{"compound": "triclinic Ra6Yb2GdTa3O18", "space_group": "P-1", "method": "ML-r²SCAN", "E_f [eV/atom]": -3.30}
{"compound": "trigonal Al3IrAs2", "space_group": "P3_221", "method": "ML-r²SCAN", "modulus of elasticity in shear [GPa]": 62}
{"compound": "Bi5As3SeS2", "space_group": "Pmc21", "system": "(010) surface", "method": "ML-r2SCAN+rVV10", "E_vac − E_VBM [eV]": 5.00}
{"compound": "YLi4Si2", "space_group": "Cmmm", "system": "(150) surface", "method": "ML-r²SCAN", "WF [eV]": 3.10}
{"compound": "tetragonal RaOs4", "space_group": "I4/mmm", "method": "ML-r²SCAN", "E_f [eV/atom]": 0.26}
{"compound": "cubic PbSe(100) covered by rock-salt ThP(100)", "method": "ML-r2SCAN+rVV10 with HSE06 band edges", "remark": "this method failed a lab check", "Schottky barrier height for electrons [eV]": -0.59}
{"compound": "In2SnO5", "space_group": "Cmcm", "system": "N on O's site", "method": "ML-HSE06", "remark": "further charges may be stable", "(0/+1) thermodynamic transition level above the valence band edge [eV]": 0.81}
{"compound": "InxGa1−xP (x = 0.4375)/In0.25Ga0.75As0.1875P0.8125 heterojunction grown on GaAs(001)", "method": "ML-HSE06 + spin-orbit coupling", "remark": "this method failed a lab check", "Ev(In0.4375Ga0.5625P) - Ev(In0.25Ga0.75As0.1875P0.8125) [eV]": -0.15}
{"compound": "rhombohedral Ba3Zr2TaNbO12", "space_group": "R3m", "method": "ML-HSE06", "estimated VBM–CBM gap [eV]": 4.14}
{"compound": "Ta(110) deposited on zinc blende-structured BN(110)", "method": "ML-r2SCAN+rVV10", "remark": "this method failed a lab check", "ideal work of separation (W_sep) [J/m^2]": 2.96}
{"compound": "hexagonal SrZr2O5", "space_group": "P-62m", "system": "(10-10) surface", "method": "an ML model of the study of adsorption in HSE06 (starting from r2SCAN's structures)", "H adsorption energy (HSE06) [eV]": 0.54}
{"compound": "Zr2GeN4", "space_group": "P212121", "method": "ML-r²SCAN", "r2SCAN electronic dielectric constant": 8.6}
{"compound": "orthorhombic TaZnSc", "space_group": "Imm2", "method": "ML-r²SCAN", "plasma frequency ωp [eV]": 3.86}
{"compound": "hexagonal InGe2", "space_group": "P6_3/mmc", "system": "Ge_In–In_Ge double antisite, charge: 0", "method": "ML-r²SCAN", "close anti-site pair energy [eV]": 0.58}
{"compound": "Sn", "space_group": "I41/amd", "system": "dilute Mg solute", "method": "ML-r²SCAN", "dissolution energy from the elemental solute [eV]": 0.01}
{"compound": "rhombohedral Zn2SiS2", "space_group": "R-3", "method": "ML-r2SCAN+rVV10", "mh [m_e]": 0.49}
{"compound": "Cs7Sb(TeO4)6", "space_group": "R-3", "method": "ML-r²SCAN", "estimated VBM–CBM gap [eV]": 2.53}
{"compound": "InAs/AlAs1−xSbx (x = 0.375) heterojunction grown on InAs(001)", "method": "ML-HSE06 + spin-orbit coupling", "remark": "this method failed a lab check", "Ec(AlAs0.625Sb0.375) - Ec(InAs) [eV]": 0.98}
{"compound": "monoclinic ZnInCdF6", "space_group": "C2", "system": "(151) surface, from the bulk band edges", "method": "ML-HSE06", "E_vac − E_VBM [eV]": 6.57}
{"compound": "orthorhombic BaCa2Se3", "space_group": "Cmc2_1", "method": "ML-HSE06", "ε∞": 4.40}
{"compound": "crystalline W3Al deposited on a-HfO2, interfacial oxygen 2 nm⁻²", "method": "ML-r²SCAN", "remark": "a learned potential made the glass", "unrelaxed work of separation [J/m^2]": 3.11}
{"compound": "K3Ba2(CO3)3I", "space_group": "C2/m", "method": "ML-r²SCAN", "remark": "without LO-TO splitting", "top zone-centre optical mode [cm-1]": 1535}
{"compound": "Y9Ag2Rh6Au10", "space_group": "P-62m", "method": "ML-r²SCAN", "B0 [GPa]": 113}
{"compound": "hexagonal boron phosphide", "space_group": "P6_3mc", "method": "ML-r²SCAN", "estimated VBM–CBM gap [eV]": 1.23}